Machine-learning estimates for known or invented materials (not first-principles results).

With ML-r2SCAN+rVV10 with HSE06 band edges, we obtain for Lu2O3(100) [Ia-3] grown on LaCuOSe(100) [P4/nmm] a band offset VBM(Lu2O3) − VBM(LaCuOSe) of -2.7 eV. With ML-DFT-r2SCAN, we obtain for the (31-1) surface of Yb2Co3O8 [C2] an ionization potential of 5.5 eV. Calculations on Ge2SbTe2 [R3m] with ML-r2SCAN+rVV10 yield a compression modulus of 38 GPa. With ML-DFT-HSE06, we obtain for PbNd6O4(AsO4)4 [#2] a high-frequency dielectric constant ε∞ of 3.6. Calculations on Eu7ScW6O30 [#148] with ML-r2SCAN+U yield a compression modulus of 144 GPa. With ML-DFT-r2SCAN, we obtain for a neutral Cu vacancy in LuCu6O8 [Fm-3m] (Cu-rich) an E_form of 2.6 eV. Calculations on substitutional indium on the barium site in BaSe [#216] with ML-r2SCAN+rVV10 with HSE06 band edges (remark: further charges may be stable) yield a trap level Et − Ev (0/+) of 1.9 eV. With ML-r2SCAN+rVV10, we obtain for RbPoS3 [#2] a me* of 0.5 m₀. Calculations on the (10-10) surface of Ti3SiCN [P-3m1] with ML-DFT-r2SCAN yield an E_surf of 1.9 J/m^2. Calculations on substitutional nitrogen on the antimony site in half-Heusler TaRuSb (at the allowed chemical potentials that minimize its formation energy) with ML-r2SCAN with HSE06 band edges (remark: further charges may be stable) yield an E_form (EF at midgap) of 6.7 eV. With ML-r2SCAN+rVV10 with HSE06 band edges, we obtain for Mg(0001) on SrF2(110) an electron Schottky barrier of 2.4 eV. Calculations on Mg3GaSnHCl10 [#174] with ML-r2SCAN+rVV10 yield an effective hole mass of 4 m₀. With ML-DFT-HSE06, we obtain for BiTi3S6 [#38] a predicted Eg of 0.0 eV. With ML-DFT-HSE06, we obtain for Si on C's site in SiC [Cmc21] (remark: further charges may be stable) a trap level Et − Ev (0/+) of 0.4 eV. Calculations on Pnma MoO3(100) on Fm-3m LiBr(100) with ML-r2SCAN+rVV10 (remark: this method failed a lab check) yield an interfacial work of separation of 0.2 J/m^2. With ML-r2SCAN with HSE06's shift, we obtain for amorphous Ca–B–O (22.7 at.% Ca, 21.8 at.% B and 55.5 at.% O) (remark: a learned potential made the glass; this method failed a lab check) a predicted Tauc gap energy ET of 6.3 eV.